Properties predicted by machine learning for possibly hypothetical materials (not calculations).

We ran ML-r²SCAN on Eu5Sn2O12 [Pc] and found that its energy of formation is -2.74 eV/atom.
We ran ML-r²SCAN on the TaS2/Si (110) contact and found that its interface energy is 0.59 J/m².
We ran ML-r²SCAN on tetragonal La2PdGa7 [P-4m2, No. 115] and found that its plasma frequency is 3.43 eV.
When a rhombohedral YOF (0001)/hexagonal WS2 (0001) heterostructure is calculated with ML-r2SCAN+rVV10 with HSE06 band edges, the valence offset (film less substrate) is -2.03 eV.
When orthorhombic KGaGeTe3 [Cmcm, No. 63] is calculated with ML-r2SCAN+rVV10, the estimated band gap is 0.09 eV.
We ran ML-r2SCAN+rVV10 on B9H4Se4 [C2/c] and found that its estimated band gap is 2.94 eV.
When tetragonal LaIn2Ga2 [I4/mmm, No. 139] is calculated with ML-r²SCAN, the plasma frequency is 5.18 eV.
We ran an ML model of a dielectric-dependent hybrid + spin-orbit coupling on the junction between β-AlxIn1−xGaO3 (x = 0.5) and β-Al1.5In0.25Ga0.25O3, (010) orientation, at the in-plane lattice constant of β-Al0.25In0.25Ga1.5O3 (remark: this method failed a lab check) and found that its hole barrier from the first layer into the second is 0.39 eV.